Machine-learning estimates, not calculations

zinc-blende CdTe in F-43m, interstitial H next to interstitial O
functional: ML-predicted HSE06
E_b (> 0 is attractive) for (H_{i}-O_{i})• from H_{i}• + O_{i}×: 0.4 eV

rutile SnO2 in P42/mnm, Al on Sn's site next to interstitial Cl
functional: ML-predicted HSE06
E_b (> 0 is attractive) for (Al_{Sn}-Cl_{i})•• from Al_{Sn}× + Cl_{i}••: 1.26 eV

monoclinic gallia, In_{Ga}-Mo_{Ga} complex
functional: ML-HSE06
E_b (> 0 is attractive) for (In_{Ga}-Mo_{Ga})• from In_{Ga}× + Mo_{Ga}•: -0.01 eV

cubic diamond (carbon), F_{C}-Ge_{C} complex
functional: ML-HSE06
E_b (> 0 is attractive) for (F_{C}-Ge_{C})• from F_{C}• + Ge_{C}×: 2.31 eV

orthorhombic hafnium dioxide in Pca2_1, Al_{Hf}-As_{O} complex
functional: ML-estimated HSE06
E_b (> 0 is attractive) for Fermi level in the middle of the gap: 0.51 eV

wurtzite BeO in P63mc, Si on Be's site next to Sr on Be's site
functional: ML-predicted HSE06
E_b (> 0 is attractive) for Fermi level at the valence band maximum: -0.88 eV

α-Al2O3 in R-3c, Ti on Al's site next to interstitial Co
functional: surrogate HSE06
E_b (> 0 is attractive) for (Ti_{Al}-Co_{i})• from Ti_{Al}× + Co_{i}•: 0.42 eV

zinc-blende SiGe in F-43m, Sn_{Ge}-V_{Si} complex, alloy in an ordered configuration
functional: estimated HSE06
E_b (> 0 is attractive) for (Sn_{Ge}-V_{Si})′′ from Sn_{Ge}× + V_{Si}′′: 0.75 eV

cubic scandium(III) oxide, S_{O}-Zn_{Sc} complex
functional: ML-predicted HSE06
E_b (> 0 is attractive) for (S_{O}-Zn_{Sc})••••• from S_{O}•••• + Zn_{Sc}•: 1.96 eV

4H-carborundum in P6_3mc, Al_{Si}-Zr_{C} complex
functional: ML-HSE06
E_b (> 0 is attractive) for (Al_{Si}-Zr_{C})•• from Al_{Si}× + Zr_{C}••: 1.7 eV

zinc-blende gallium(III) arsenide in F-43m, Se_{As}-Cl_{i} complex
functional: ML-estimated HSE06
E_b (> 0 is attractive) for neutral pair from neutral constituents: 1.24 eV

2H-tungsten(IV) selenide in P6_3/mmc, Ge_{W}-Ta_{W} complex
functional: estimated HSE06
E_b (> 0 is attractive) for Fermi level in the middle of the gap: -0.37 eV

low quartz (silicon dioxide), Ga_{O}-Mg_{Si} complex
functional: ML-estimated HSE06
E_b (> 0 is attractive) for (Ga_{O}-Mg_{Si})••• from Ga_{O}••• + Mg_{Si}×: 7.49 eV

2H-molybdenum(IV) sulfide in P6_3/mmc, As_{Mo}-K_{i} complex
functional: estimated HSE06
E_b (> 0 is attractive) for (As_{Mo}-K_{i})× from As_{Mo}′ + K_{i}•: 0.66 eV

wurtzite aluminium nitride in P6_3mc, Nb_{Al}-S_{N} complex
functional: estimated HSE06
E_b (> 0 is attractive) for Fermi level in the middle of the gap: -0.56 eV

wurtzite zinc(II) oxide, P_{O}-Zn_{i} complex
functional: estimated HSE06
E_b (> 0 is attractive) for (P_{O}-Zn_{i})• from P_{O}′ + Zn_{i}••: 1.75 eV